Provenance: each value below was estimated by a machine-learned model emulating the named method, and none was calculated or measured. Some random noise has been added.

With the ML-estimated HSE06 hybrid DFT functional, the neutral-interstitial binding energy for a single Al2V defect in diamond-cubic Ge after capturing C at an interstitial site works out to 4.8 eV.
Method: ML-estimated HSE06 hybrid DFT; property: stepwise interstitial binding energy; structure: a vacancy whose nearest neighbours include three Sb in diamond-cubic Ge (#227) after capturing an interstitial Cr atom (remark: all defects neutral); value: 1.74 eV.
The stepwise interstitial binding energy for a vacancy decorated with four As on adjacent substitutional sites in diamond-cubic Ge (#227) after capturing a single O interstitial (remark: all defects neutral), according to ML-estimated HSE06 hybrid DFT, is about 0.8 eV.
The short answer is that the ML-estimated HSE06 hybrid DFT trapping energy (energy released when the neutral cluster binds one more neutral interstitial) for Ge containing the Au interstitial attached to the vacancy-centred As2V cluster is about 3.7 eV.
Q: What is the ML-estimated HSE06 hybrid DFT binding energy (positive if they attract) (between neutral defects) for H on Ge's site next to Ta on Ge's site in zinc-blende SiGe (F-43m, an ordered alloy)? A: 2.4 eV.
Going by ML-estimated HSE06 hybrid DFT, the stepwise interstitial binding energy for a vacant site bordered by three In in substitutional positions in diamond cubic Si (Fd-3m) after capturing Li at an interstitial site (remark: all defects neutral) should be 0.9 eV.
For the stepwise interstitial binding energy for the Mo_i defect bound to a dopant-vacancy complex of composition TeV in diamond-cubic Ge (remark: all defects neutral), the ML-estimated HSE06 hybrid DFT value is 2.6 eV.
With ML-estimated HSE06 hybrid DFT, the binding energy (positive if they attract) (between neutral defects) for a Ba–Ba defect pair (Ba_Si–Ba_Si) in zinc-blende SiGe (an ordered alloy) is 1.3 eV.
The ML-estimated HSE06 hybrid DFT number for the complex binding energy (isolated defects minus complex) for neutral defects of the Al<sub>Si</sub>-B<sub>Si</sub> associate in zinc blende Si<sub>0.5</sub>Ge<sub>0.5</sub> (atomically ordered alloy) is 0.28 eV.
The ML-estimated HSE06 hybrid DFT result for the E_bind (> 0 is attractive) for neutral defects of a nearest-neighbor Li_{i}–Ti_{Si} pair in Si is 0.9 eV.
At the ML-estimated HSE06 hybrid DFT level, the binding energy (positive if they attract) (between neutral defects) for an oxygen–aluminum defect pair (O_Si–Al_Si) in diamond cubic Si (Fd-3m) is 1.79 eV.
We report the ML-estimated HSE06 hybrid DFT binding energy (neutral pair from neutral constituents, energy cost of separating the pair) for substitutional nitrogen next to substitutional yttrium in germanium (Ge) as 2.9 eV.
What does ML-estimated HSE06 hybrid DFT give for the binding energy (energy cost of separating the pair) for neutral defects of Cr_Si–Fe_i in zinc-blende Si0.5Ge0.5 (F-43m, alloy in an ordered configuration)? 2.0 eV.
Within the ML-estimated HSE06 hybrid DFT approximation, the interstitial binding energy (relative to the existing neutral cluster and a distant neutral interstitial, positive if bound) for a single Cr interstitial bound to a vacancy with two As on neighbouring lattice sites in diamond-cubic Ge (Fd3̄m, cubic) takes the value about 3.2 eV.
ML-estimated HSE06 hybrid DFT predicts the interstitial binding energy (relative to the existing neutral cluster and a distant neutral interstitial, positive if bound) for the Ti_i defect attached to a monovacancy with four As substituted in its first shell in diamond-cubic Ge (Fd-3m) to be 2.1 eV.
